# Surrogate-model predictions for known or invented materials (not calculations)

Formula	Space group	Method	Vibrational Helmholtz energy A_vib at 200 K [meV per atom]
BiNiSbO6	P4_2nm	ML-r2SCAN+U	57.9
Ba2CaB6O12	P-1	ML-DFT (r2SCAN)	96.0
SrAuOI3	P2_1/c	ML-DFT (r2SCAN)	-14.2
Sn7TiO16	P-1	ML-DFT (r2SCAN)	63.3
BaSrBrSc	F-43m	ML-r2SCAN+rVV10	-23.9
Tb2Y2Cl6O27	P6_3/m	ML-DFT (r2SCAN)	77.2
BaAg2SnSe4	I222	ML-DFT (r2SCAN)	-21.0
Li4(OH)3Pa	R3	ML-DFT (r2SCAN)	92.8
Ga2Ge4Te6O3	P2_1	ML-r2SCAN+rVV10	6.3
BeSb2S4	C2/m	ML-r2SCAN+rVV10	20.5
CaCrBi4O10	P4/ncc	ML-r2SCAN+U	38.1
CaVSi4O10	P4/ncc	ML-r2SCAN+U	85.3
Fe(SeO4)F	P-1	ML-DFT (r2SCAN)	60.6
Ge15MnO17	Pmm2	ML-r2SCAN+rVV10	42.4
Ni3RhP7	P2_1/m	ML-DFT (r2SCAN)	42.9
CaSi2O5	Cmce	ML-DFT (r2SCAN)	87.5
CsMnIrH6	P2_1/c	ML-DFT (r2SCAN)	133.5
RbIn2S3	R-3m	ML-DFT (r2SCAN)	0.0
MgSb2O4	C2/m	ML-r2SCAN+rVV10	49.1
MgGa4As4Se	R3m	ML-r2SCAN+rVV10	11.4
BaSnTe3	R-3	ML-r2SCAN+rVV10	-30.4
CsKZnF4	P1	ML-DFT (r2SCAN)	8.0
LiGaSi	F-43m	ML-DFT (r2SCAN)	33.9
MgIn6MoO12	P-1	ML-r2SCAN+U	52.6
Bi2BP3O12	P63/m	ML-DFT (r2SCAN)	82.8
Cs2RbCoMoF9	Immm	ML-r2SCAN+U	15.0
In(CN2)Cl	P2_1/m	ML-DFT (r2SCAN)	73.8
MnTi(CoO3)2	R-3	ML-r2SCAN+U	68.4
Nb2Te	P4/nmm	ML-r2SCAN+rVV10	2.1
Mg2Al3H13	Fm-3m	ML-DFT (r2SCAN)	157.5
La4Si2O7S3	I-4	ML-DFT (r2SCAN)	49.3
CaZnF4	I-42d	ML-DFT (r2SCAN)	30.0